# Machine-learning estimates

[ML-r2SCAN] Pd2Ag3 [Cmcm]: ω_p,max = 6.22 eV
[ML-r2SCAN] Sn5OS4 [P-3]: predicted minimum direct band gap = 1.26 eV